Machine-learning estimates, not calculations

1. β-Ga₂O₃, pair made of Ti at the Ga position and a N interstitial: estimated HSE06 (remark: shallow levels aren't counted) trap depth E_c − E_t (2+/+) 2.32 eV
2. cubic GaAs, pair made of In at the Ga position and Nb at the Ga position: surrogate HSE06 complex binding energy for In_Ga× + Nb_Ga• → (In_Ga–Nb_Ga)• (positive means attraction) 0.05 eV
3. α-quartz SiO₂, pair made of Sn at the Si position and a vacancy on the O sublattice: surrogate HSE06 complex binding energy for Sn_Si′ + V_O× → (Sn_Si–V_O)′ (positive means attraction) 1.89 eV
4. wurtzite GaN [P6₃mc], pair made of Mn at the Ga position and Zr at the Ga position: ML-estimated HSE06 (remark: shallow levels aren't counted) trap level E_t − E_v (2+/+) 0.41 eV